Output of a DFT surrogate for materials that may not exist.

Task: estimate the ML-r2SCAN with HSE06 band edges result for Mn on Ga's site in GaAlO3 (space group C2/m) (in the growth that favours it most) (remark: further charges may be stable).
Answer: formation energy with Fermi level in mid gap 0.83 eV

Task: estimate the ML-r2SCAN+rVV10 result for CrRbTe₂ (space group No. 160).
Answer: shear modulus 23.0 GPa

Q: What does an ML model of the study of adsorption in HSE06+D4 (starting from r2SCAN's structures) give for the (11-20) surface of TiPd2CuGa2 (space group P-3m1)?
A: The adsorption energy of CO by HSE06+D4 is -1.70 eV.

Task: estimate the ML-r2SCAN+U result for NiLi3Cr2(PO4)6 (space group P1).
Answer: electron effective mass 7.1 m_e

Q: What does ML-r2SCAN+rVV10 give for Hf₄KSi₆Te₂ (space group No. 65)?
A: The bulk modulus is 83 GPa.

Task: estimate the ML-r2SCAN+rVV10 with HSE06 band edges result for Li₃P(0001) covered by TaB(010), fit 2 (remark: this method failed a lab check).
Answer: electron barrier -0.24 eV

Task: estimate the ML-r2SCAN result for the (101̄0) face of AlW₂B (space group No. 147).
Answer: surface energy 2.49 J/m2

Q: What does an ML model of the study of adsorption in HSE06+D4 (starting from r2SCAN's structures) give for the (100) face of W₄AgMg₂ZnO₁₆ (space group No. 5)?
A: The adsorption energy of H by HSE06+D4 is -2.10 eV.

Q: What does ML-r2SCAN give for BeNb on amorphous ZrO2 (remark: a learned potential made the glass; this method failed a lab check)?
A: The effective work function is 3.85 eV.

Q: What does an ML model of the study of adsorption in HSE06 (starting from r2SCAN's structures) give for the (101̄) face of PtSr₂ (space group No. 12)?
A: The adsorption energy of O by HSE06 is -1.54 eV.

Task: estimate the ML-r2SCAN result for TiAg₂BaS₄ (space group No. 23).
Answer: static dielectric constant 14.9

Q: What does ML-r2SCAN+rVV10 with HSE06 band edges give for the Re(0001)/1L-h-BN junction (remark: this method failed a lab check)?
A: The electron barrier is 2.15 eV.